# Learned estimates of DFT results for possibly hypothetical materials (not calculations)

[ML-r2SCAN] Ca4ScTe5 (space group I4/mmm, #139): states at the Fermi level = 0.234 per eV per atom
[ML-r2SCAN] Ba3Zn3Al8 (space group Immm, #71): lowest plasma frequency = 2.84 eV
[ML-r2SCAN] Zr4AlAs (space group P4/mcc, #124): reflectance (633 nm) = 54.1 %
[ML-r2SCAN+rVV10] C2/c ZnSiO3(110)/P4_2/mnm SnO2(100), fit 2: interface dipole = 0.04 eV